ML-r²SCAN predicts that Hf3Si4AsTe (Pmmn) has a bulk modulus K of 101 GPa.